Machine-learning estimates, not calculations

crystal & method & work of separation [J/m²] \\
\hline
tetragonal SnO$_{2}$ (100) on a cubic Rb$_{2}$O (111) substrate & surrogate r2SCAN+rVV10 & 0.77 \\
CrB-type TaB (010) on a hexagonal Dy (10$\bar{1}$0) substrate & surrogate r2SCAN+rVV10 & 3.74 \\